A machine-learned model estimated all of the following values to approximate the stated functional; they are not calculations or measurements. Some random noise has been added.

The entry for a single F interstitial paired with one Mo atom in an interstitial position at nearest-neighbour distance in fluorite CeO2 records the surrogate HSE06 neutral-pair binding energy as 2.89 eV.
Evaluating the pair binding energy (energy of the isolated neutral defects minus that of the neutral pair) for the Nb interstitial directly beside an extra Cu atom between lattice sites in litharge-type SnO with surrogate HSE06 gives -0.2 eV.
For a complex of the In vacancy and the Si_Zn substitutional defect at nearest-neighbour separation in InGaZnO4 (remark: all defects neutral), the binding energy expected from surrogate HSE06 is about 4.5 eV.
Q: What is the surrogate HSE06 binding energy (drop in energy from two distant neutral defects to one neutral pair) for the 1NN complex of a vacancy on the S sublattice with In on the Zn sublattice in ZnS (F-43m)? A: 1.9 eV.
Using surrogate HSE06, we find that the defect-pair binding energy (all species neutral, positive for attraction) for a pair of adjacent defects in Si3N4 comprising Na on the Si sublattice and vanadium occupying one Si site is 5.33 eV.
For a system consisting of a pair of adjacent defects in monolayer MoS2 comprising Cl substituting for S and one Sc atom in place of a host Mo atom, the surrogate HSE06 pairing energy (isolated neutral defects minus neutral pair, positive if bound) is 2.3 eV.
Result for a defect pair in anatase TiO2 with Co occupying one Ti site next to the F_i defect, surrogate HSE06 level, defect-pair binding energy (all species neutral, positive for attraction): 1.0 eV.
The surrogate HSE06 number for the neutral binding energy (referenced to the two isolated neutral defects, positive if pairing is favoured) of a complex of a single Ge atom replacing Cd and substitutional F on the Te site at nearest-neighbour separation in zinc-blende CdTe is about 1.21 eV.
For Ni at a site normally held by La and a single O vacancy on neighbouring sites in hexagonal La2O3, the complex binding energy (sum of the two neutral formation energies minus that of the neutral pair) expected from surrogate HSE06 is about 0.75 eV.
Modelling the nearest-neighbour configuration of La on the Ti sublattice and the Ti vacancy in tetragonal SrTiO3 (remark: all defects neutral) with surrogate HSE06, one finds that the defect-defect binding energy is 0.73 eV.
As for a single Ni atom replacing Te and a single O adatom in adjacent positions in the monolayer MoTe2 lattice, the neutral binding energy (referenced to the two isolated neutral defects, positive if pairing is favoured) with surrogate HSE06 comes out at about 2.10 eV.
Estimated pair dissociation energy (energy needed to split the neutral pair into isolated neutral defects) for O at a site normally held by S in the first coordination shell of substitutional In on the Mo site in monolayer MoS2 (surrogate HSE06): about 1.0 eV.
Note that the surrogate HSE06 association energy (energy released on pairing, with all species neutral) for the C_N substitutional defect paired with one Al atom in an interstitial position at nearest-neighbour distance in GaN is 3.92 eV.
Estimated pair binding energy (energy of the isolated neutral defects minus that of the neutral pair) for the first-neighbour pair formed by interstitial B and a vacancy on the Ti sublattice in tetragonal SrTiO3 (surrogate HSE06): 8.07 eV.
